{"compound": "Cs2K3Sn5N5", "space_group": "Cc", "method": "ML-r2SCAN+rVV10", "bulk modulus [GPa]": 24.5}
{"compound": "Th2NiC2", "space_group": "I4/mmm", "method": "ML-r²SCAN", "bulk modulus [GPa]": 141}
{"compound": "KNaLiSi2B3Rh3", "space_group": "P3m1", "method": "ML-r²SCAN", "bulk modulus [GPa]": 71}
{"compound": "Hf14Pa6Ga8Fe35SiB14", "space_group": "No. 42", "method": "ML-r²SCAN", "bulk modulus [GPa]": 165}
{"compound": "RhNbF8", "space_group": "No. 15", "method": "ML-r2SCAN+rVV10", "bulk modulus [GPa]": 32.3}
{"compound": "ScMoN3", "space_group": "Ama2", "method": "ML-r²SCAN", "bulk modulus [GPa]": 134}
{"compound": "Mg5Si", "space_group": "No. 199", "method": "ML-r²SCAN", "bulk modulus [GPa]": 46.4}
{"compound": "In2Si8B12Mo10Pd3", "space_group": "P4/mmm", "method": "ML-r²SCAN", "bulk modulus [GPa]": 185}
{"compound": "Ce9Sb2W2Se3O19", "space_group": "No. 148", "method": "ML-r²SCAN", "bulk modulus [GPa]": 103}
{"compound": "Sc2IrAl3", "space_group": "P63/mmc", "method": "ML-r²SCAN", "bulk modulus [GPa]": 129}
{"compound": "Ba2CAs4", "space_group": "No. 122", "method": "ML-r²SCAN", "bulk modulus [GPa]": 34.8}
{"compound": "Sc4C2AgS", "space_group": "No. 187", "method": "ML-r²SCAN", "bulk modulus [GPa]": 105}
{"compound": "Ag(O2)F", "space_group": "No. 20", "method": "ML-r2SCAN+rVV10", "bulk modulus [GPa]": 29.5}
{"compound": "Sc2VGaC", "space_group": "P4/mmm", "method": "ML-r²SCAN", "bulk modulus [GPa]": 120}
{"compound": "C7H8Cl2O4", "space_group": "C2", "method": "ML-r2SCAN+rVV10", "bulk modulus [GPa]": 14.1}
{"compound": "CsSI", "space_group": "No. 25", "method": "ML-r2SCAN+rVV10", "bulk modulus [GPa]": 11.5}
{"compound": "Rb4YAc3S8", "space_group": "No. 166", "method": "ML-r²SCAN", "bulk modulus [GPa]": 38.7}
{"compound": "Ba8Ti3Sn3Bi2O25", "space_group": "No. 12", "method": "ML-r²SCAN", "bulk modulus [GPa]": 150}
{"compound": "BiSc2O3F3", "space_group": "No. 62", "method": "ML-r2SCAN+rVV10", "bulk modulus [GPa]": 112}
{"compound": "Ba10Ni5Ta4O30", "space_group": "No. 166", "method": "ML-r2SCAN+U", "bulk modulus [GPa]": 116}
{"compound": "Sc9Ti3Fe8Ge4Si12", "space_group": "No. 6", "method": "ML-r²SCAN", "bulk modulus [GPa]": 121}
{"compound": "C3H9AlCl2OSi", "space_group": "No. 14", "method": "ML-r2SCAN+rVV10", "bulk modulus [GPa]": 9.6}
{"compound": "Mn2NiPt13", "space_group": "No. 44", "method": "ML-r²SCAN", "bulk modulus [GPa]": 239}
{"compound": "BaMg4O5", "space_group": "No. 1", "method": "ML-r2SCAN+U", "bulk modulus [GPa]": 98}